Within ML-r2SCAN meta-GGA, a (100)-oriented surface of Mo(TeCN)2 [C2/m] is found to have an IP of 5.05 eV.

Within ML-r2SCAN+rVV10, a (3-2-12)-oriented surface of Zn3In2S6 [R3] is found to have an IP of 6.29 eV.

Within ML-r2SCAN meta-GGA, a (100)-oriented surface of Ag3TaSe4 [P-43m] is found to have an IP of 4.48 eV.

Within ML-r2SCAN+U, a (10-1)-oriented surface of LiBaO2 [C2/m] is found to have an IP of 3.65 eV.

A (10-1)-oriented surface of LuZrF7 [P21] was studied in ML-r2SCAN meta-GGA, where its IP equals 9.82 eV.

Within ML-r2SCAN meta-GGA, a (131)-oriented surface of BaSbF5 [Pbcm] is found to have an IP of 7.01 eV.

A (11-20)-oriented surface of CdSr7Ga12O24Se2 [R3m] was studied in ML-r2SCAN meta-GGA, where its IP equals 4.48 eV.

Within ML-r2SCAN+rVV10, a (0001)-oriented surface of Mg2AlSbTe2 [P63mc] is found to have an IP of 5.17 eV.